# Predictions of a model fitted to DFT

Calculations on F on O's site in In(NO3)3 (Cc) with ML-r²SCAN with HSE06 band edges (remark: further charges may be stable) yield an E(0/−) - E$_{VBM}$ of 2.78 eV.